According to ML-DFT-r2SCAN, La4VCd2Cu3 in P42/mmc (remark: without LO-TO splitting) has an ω_max(Γ) of 182 cm^-1. According to ML-DFT-r2SCAN, B7AsO12 in P-1 (remark: without LO-TO splitting) has an ω_max(Γ) of 1588 cm^-1. According to ML-r2SCAN+rVV10, POF in Cc (remark: without LO-TO splitting) has an ω_max(Γ) of 1009 cm^-1. At the ML-DFT-r2SCAN level, KPSe2S in Immm, no. 71 (remark: without LO-TO splitting) shows an ω_max(Γ) of 605 cm^-1.